{"compound": "GaO11V3Zn2", "space_group": "P-1", "system": "(100) surface", "method": "ML-RPBE", "ΔE_C (RPBE) [eV]": 4.52}
{"compound": "SbScZr2", "space_group": "I-4", "system": "(100) surface", "method": "ML-RPBE", "*CH3 adsorption energy ΔE from RPBE [eV]": -0.15}
{"compound": "LaPd5", "space_group": "P6/mmm", "system": "(11-20) surface", "method": "ML-RPBE", "*CO adsorption energy ΔE from RPBE [eV]": -1.70}
{"compound": "ullmannite-type NiSbSe", "system": "(110) surface", "method": "an ML model of the study of adsorption in HSE06 (starting from r2SCAN+rVV10's structures)", "O adsorption energy (HSE06) [eV]": 1.36}
{"compound": "Al2Te5", "space_group": "C2/c", "system": "(001) surface", "method": "ML-r2SCAN meta-GGA", "r²SCAN adsorption energy of O [eV]": 0.90}
{"compound": "BLiPd4", "space_group": "P6/mmm", "system": "(0001) surface", "method": "ML-RPBE", "*OH adsorption energy ΔE from RPBE [eV]": -0.06}
{"compound": "CoIr2O8", "space_group": "P213", "system": "(110) surface", "method": "ML-RPBE", "ΔE_C (RPBE) [eV]": 2.95}
{"compound": "CN3Ti8", "space_group": "Cmmm", "system": "(010) surface", "method": "an ML model of the study of adsorption in HSE06 (starting from r2SCAN's structures)", "ΔE_ads(CO) at the HSE06 level [eV]": -3.12}
{"compound": "Ag2Al2Hg", "space_group": "I4/mmm", "system": "(114) surface", "method": "an ML model of the study of adsorption in HSE06 (starting from r2SCAN's structures)", "O adsorption energy (HSE06) [eV]": -0.87}
{"compound": "AuIn4La", "space_group": "Cmcm", "system": "(221) surface", "method": "an ML model of the study of adsorption in HSE06+D4 (starting from r2SCAN's structures)", "ΔE_Cl* (HSE06+D4) [eV]": -1.93}
{"compound": "AlFeTa6", "space_group": "I4/mmm", "system": "(114) surface", "method": "ML-r2SCAN meta-GGA", "r²SCAN adsorption energy of O [eV]": -2.82}
{"compound": "Ag2Au9BeLa6Ni12", "space_group": "P4mm", "system": "(112) surface", "method": "an ML model of the study of adsorption in HSE06 (starting from r2SCAN's structures)", "ΔE_ads(CO) at the HSE06 level [eV]": -2.07}